Quick answer: Cu0.5Ge0.95Si0.05Pb1.75S4 has a room-temperature ML-estimated band gap of 1.69 electron volts.

Quick answer: cubic Sr0.1Ca0.9O [#225] has a room-temperature ML-estimated band gap of 6.35 electron volts.

Quick answer: BaCdGeSe4 has a room-temperature ML-estimated band gap of 2.50 electron volts.

Quick answer: Hf0.64Ti0.36Se2 has a room-temperature ML-estimated band gap of 0.25 electron volts.

Quick answer: Na1.94Li0.06GeN2 has a room-temperature ML-estimated band gap of 2.45 electron volts.

Quick answer: Gd2.94Eu0.06WO6Cl3 has a room-temperature ML-estimated band gap of 3.83 electron volts.